Surrogate-model predictions

estimated r2SCAN+rVV10 run on CoAl(110) on Ta-ended Ta2B(001) (CuAl2 structure) (remark: this method has passed no lab check, and failed one on pairs that react) finished: work of separation = 4.45 J m⁻²
estimated r2SCAN+rVV10 run on rhombohedral NiS(10-11) on cubic Ag(100) finished: work of separation = 1.46 J m⁻²
estimated r2SCAN+rVV10 run on Pm-3m LaPb3(111) on R-3 Ba2BiSbO6(0001) (remark: this method failed a lab check: work of separation) finished: work of separation = 1.13 J m⁻²
estimated r2SCAN+rVV10 run on rhombohedral MoS2(0001) on cubic K2PdCl6(100) finished: work of separation = 0.18 J m⁻²
estimated r2SCAN+rVV10 run on tetragonal Cu2ZnSiTe4(001) on triclinic Nb2Se9(001) finished: work of separation = 0.58 J m⁻²
estimated r2SCAN+rVV10 run on hexagonal Cd(10-10) on tetragonal Dy2O2Te(103) (remark: this method failed a lab check: work of separation) finished: work of separation = 0.7 J m⁻²
estimated r2SCAN+rVV10 run on cubic Na(110) on tetragonal TiSb2(110) finished: work of separation = 1.09 J m⁻²
estimated r2SCAN+rVV10 run on Cd(0001) deposited on Sr-terminated SrSnO3(010) (remark: this method failed a lab check: a work of adhesion's change between two substrates) finished: work of separation = 0.68 J m⁻²
estimated r2SCAN+rVV10 run on Imm2 Cu2GeTe3(121) on Cmc21 Si2N2O(100) (remark: this method failed a lab check: work of separation) finished: work of separation = 1.96 J m⁻²
estimated r2SCAN+rVV10 run on Sc(0001) deposited on MoN(0001) (remark: this method has passed no lab check, and failed one on pairs that react) finished: work of separation = 5.32 J m⁻²
estimated r2SCAN+rVV10 run on P-3m1 MgBr2(0001) on R-3m CaCN2(11-20) finished: work of separation = 0.28 J m⁻²
estimated r2SCAN+rVV10 run on Na(110) deposited on Li3PO4(010) (remark: this method failed a lab check: a work of adhesion's change between two substrates) finished: work of separation = 0.37 J m⁻²
estimated r2SCAN+rVV10 run on cubic Mo3Si(110) on cubic FeNi3(110) finished: work of separation = 5.13 J m⁻²
estimated r2SCAN+rVV10 run on orthorhombic CaBr2(110) on orthorhombic LiC(101) finished: work of separation = 0.23 J m⁻²
estimated r2SCAN+rVV10 run on cubic RuS2(100) on orthorhombic Bi2MoO6(100) finished: work of separation = 0.81 J m⁻²
estimated r2SCAN+rVV10 run on hexagonal Cd(10-11) on cubic Pt(110) finished: work of separation = 3.71 J m⁻²
estimated r2SCAN+rVV10 run on cubic Cu(110) on cubic RuAl(110) finished: work of separation = 3.47 J m⁻²
estimated r2SCAN+rVV10 run on Al(111) deposited on TiC(001) (remark: this method has passed no lab check, and failed one on pairs that react) finished: work of separation = 2.04 J m⁻²
estimated r2SCAN+rVV10 run on cubic Pb(111) on cubic AuZn(100) finished: work of separation = 1.67 J m⁻²
estimated r2SCAN+rVV10 run on P63/m Nb3S4(10-10) on Cmcm CaTi2O4(010) finished: work of separation = 1.7 J m⁻²
estimated r2SCAN+rVV10 run on I4/mcm Ni2B(101) on Fm-3m AgCl(100) (remark: this method failed a lab check: work of separation) finished: work of separation = 1.59 J m⁻²
estimated r2SCAN+rVV10 run on orthorhombic Cu3Al(001) on orthorhombic TaB(001) finished: work of separation = 4.27 J m⁻²
estimated r2SCAN+rVV10 run on F-43m ZnTe(110) on P42/nmc HfO2(100) finished: work of separation = 0.63 J m⁻²
estimated r2SCAN+rVV10 run on trigonal Ti6O(0001) on cubic TbHg(111) finished: work of separation = 3.14 J m⁻²
estimated r2SCAN+rVV10 run on Pbam Y4C5(110) on Pnma Sr3SiO(010) (remark: this method failed a lab check: work of separation) finished: work of separation = 1.41 J m⁻²
estimated r2SCAN+rVV10 run on Fm-3m LuS(100) on P-6m2 NbN(10-12) finished: work of separation = 2.87 J m⁻²
estimated r2SCAN+rVV10 run on monoclinic Nb2Se(100) on cubic CaF2(111) (remark: this method failed a lab check: work of separation) finished: work of separation = 0.56 J m⁻²
estimated r2SCAN+rVV10 run on hexagonal Co(0001) on orthorhombic Hf3AlN(001) finished: work of separation = 3.96 J m⁻²
estimated r2SCAN+rVV10 run on cubic CuS2(100) on cubic Mo(100) finished: work of separation = 4.17 J m⁻²
estimated r2SCAN+rVV10 run on orthorhombic PtF4(110) on tetragonal La2Pd2O5(100) finished: work of separation = 2.39 J m⁻²
estimated r2SCAN+rVV10 run on I4/mmm Ba2ZrS4(001) on Fm-3m LiBr(100) finished: work of separation = 0.34 J m⁻²
estimated r2SCAN+rVV10 run on C2/m As2Te3(100) on Cmcm BaCu4S3(010) finished: work of separation = 0.63 J m⁻²